Rough figures, taken from calculations and perturbed at random

Crystal  Symmetry  System  Theory  Remark  Result
hexagonal GaN  -  nearest-neighbour pair of a single Al atom replacing Ga and substitutional Sn on the Ga site  approximate HSE06  -  Fermi-level-dependent binding energy at the conduction band's bottom -0.15 eV
wurtzite AlN  P63mc  complex of a Sc_Al substitution and a Si_Al substitution  approximate HSE06  -  binding energy of the 0 complex 0.52 eV
monoclinic HfO2  P21/c  Ca on the Hf site next to a vacancy on the O site  approximate HSE06  -  binding energy at E_F = mid-gap 1.76 eV
alpha-quartz SiO2  -  aluminum replacing a silicon atom paired with an extra, interstitial potassium atom  approximate HSE06  the host may rearrange around Al_Si–K_i(-2); some electrons of Al_Si–K_i(-2) may be the host's own; the host may rearrange around K_i(-1)  fixed-charge binding energy for Al_Si(-1) + K_i(-1) → Al_Si–K_i(-2) 0.07 eV
BN  F-43m  C on B's site next to Si on B's site  approximate HSE06  -  complex binding energy, C_B(+1) + Si_B(+1) → C_B–Si_B(+2) -0.98 eV
3C-SiC  -  first-neighbour pair formed by N on the C sublattice and substitutional P on the Si site  approximate HSE06  -  E_B (neutral) -0.43 eV
orthorhombic Si2N2O  -  F_O-H_i complex  approximate HSE06  -  binding energy for E_F pinned at the conduction band's bottom 0.16 eV
silicon  -  single Si vacancy as a nearest neighbour of a single N atom replacing Si  approximate HSE06  the host may rearrange around v_Si(-2)  binding energy (Fermi level at the conduction band's bottom) 2.4 eV
ZB GaAs  -  Ga in place of one As atom beside a Cu atom occupying a Ga site  approximate HSE06  Cu_Ga–Ga_As can rearrange into a lower defect  neutral binding energy 1.86 eV
HfZrO4  Pc  H interstitial beside La replacing a Zr atom, an ordered alloy  approximate HSE06  -  binding energy, neutral complex from neutral partners 5.61 eV
InGaZnO4  P2/m  vacancy of Zn next to interstitial H, an ordered alloy  approximate HSE06  the host may rearrange around v_Zn(0)  binding energy in the neutral charge state 3.77 eV
zinc-blende GaP  -  complex of Mg at a Ga site and Si at a Ga site  approximate HSE06  -  binding energy of the 0 complex 0.89 eV
wurtzite ZnO  -  nearest-neighbor pair of nitrogen replacing an oxygen atom and substitutional indium on the zinc sublattice  approximate HSE06  -  binding energy for all-neutral constituents 1.81 eV
alpha-Al2O3  R-3c  nearest-neighbor pair of a H interstitial and C substituting for O  approximate HSE06  -  binding energy (positive if they attract) (between neutral defects) 4.4 eV